These calculated values have been blurred a little, so none is exact

When the Al<sub>Hf</sub>–Mg<sub>Hf</sub> pair in monoclinic HfO<sub>2</sub> in P2<sub>1</sub>/c, #14 is calculated with approximate HSE, the pair binding energy ((Al<sub>Hf</sub>–Mg<sub>Hf</sub>)<sup>-3</sup> formed from Al<sub>Hf</sub><sup>-1</sup> + Mg<sub>Hf</sub><sup>-2</sup>, positive if bound) is 0.16 eV.
When O on N's site next to Si on Al's site in wurtzite AlN in P63mc is calculated with approximate HSE, the pair binding energy (neutral defects, positive if bound) is 1.98 eV.
We ran approximate r²SCAN on diffusion of the Sn<sub>Si</sub>-v<sub>Si</sub> complex in 3C-SiC (-1 charge state, unpaired electrons: 1) (remark: The final single points moved r2SCAN's barrier by -0.13 eV, so it depends on the k-points, or on which electronic state a run finds; At the lowest form or the saddle a carrier is only weakly bound, and spreads over much of the supercell) and found that its E<sub>mig</sub> for 3D diffusion is 3.84 eV.
We ran approximate HSE on the v<sub>O</sub>–v<sub>Zr</sub> pair in hafnium zirconium oxide (HfZrO<sub>4</sub>) in Pc, #7 (ordered alloy structure) (remark: the host may rearrange around v_O–v_Zr(+2); a lower state of v_O–v_Zr(+2) may be missing; the host may rearrange around v_O–v_Zr(+1)) and found that its trap level E<sub>t</sub> − E<sub>v</sub> (+1/+2) is 1.31 eV.
We ran approximate HSE on the In<sub>Ga</sub>–v<sub>Ga</sub> pair in beta-Ga<sub>2</sub>O<sub>3</sub> (remark: In_Ga–v_Ga(-3) may not be converged; In_Ga–v_Ga can rearrange into a lower defect; v_Ga can rearrange into a lower defect) and found that its pair binding energy (Fermi energy at the conduction band edge, positive if bound) is -0.23 eV.
When the Al<sub>Zr</sub>–N<sub>O</sub> pair in baddeleyite (ZrO<sub>2</sub>) is calculated with approximate HSE (remark: the host may rearrange around Al_Zr–N_O(0)), the trap level E<sub>t</sub> − E<sub>v</sub> (0/+2) is 2.25 eV.
When interstitial F next to interstitial H in wurtzite GaN in P63mc is calculated with approximate HSE (remark: F_i–H_i(+2) can rearrange into a lower defect; F_i–H_i can rearrange into a lower defect), the trap level E<sub>t</sub> − E<sub>v</sub> (+1/+2) is 0.13 eV.
We ran approximate HSE on the Be<sub>B</sub>–v<sub>N</sub> pair in h-BN and found that its pair binding energy ((Be<sub>B</sub>–v<sub>N</sub>)<sup>+2</sup> formed from Be<sub>B</sub><sup>0</sup> + v<sub>N</sub><sup>+1</sup> + h⁺, positive if bound) is 2.44 eV.
We ran approximate HSE on C on O's site next to interstitial K in α-quartz SiO2 in P3221 and found that its trap level E<sub>t</sub> − E<sub>v</sub> (0/+1) is 3.36 eV.